According to ML-DFT-r2SCAN, the (01-12) facet of Mg₁₁Y₂Li₆ (space group R-3m) has a work function of 3.29 eV.
At the ML-DFT-PBEsol level, the (110) facet of Ag₄₇MnSc₁₆ (space group I4/mmm) shows a work function of 4.12 eV.
According to ML-DFT-r2SCAN, the (331) facet of Fe₄YDy (space group F-43m) has a work function of 3.26 eV.
At the ML-DFT-r2SCAN level, the (110) facet of GaSr₂Ca (space group P4/mmm) shows a work function of 2.65 eV.
At the ML-DFT-PBEsol level, the (001) facet of Zr₆Th₄F₅ (space group I4/mmm) shows a work function of 2.67 eV.
According to ML-DFT-r2SCAN, the (211) facet of In₆Ni₄Sr (space group I-42m) has a work function of 3.80 eV.
According to ML-DFT-r2SCAN, the (11-20) facet of AlPtZr (space group P-62c) has a work function of 3.87 eV.
According to ML-DFT-r2SCAN, the (151) surface of Ta2WSn2 (space group Cmmm) has a work function of 4.33 eV.
At the ML-DFT-r2SCAN level, the (11-21) surface of HfZnSi (space group P-62m) shows a work function of 4.38 eV.
At the ML-DFT-r2SCAN level, the (001) facet of Ga₄Ti₃Sc₂ (space group P2₁/c) shows a work function of 3.77 eV.
At the ML-DFT-r2SCAN level, the (0001) facet of IrNiSb₂ (space group P-3m1) shows a work function of 4.53 eV.
At the ML-DFT-PBEsol level, the (10-10) surface of Zn5Rh2 (space group P63/mmc) shows a work function of 4.42 eV.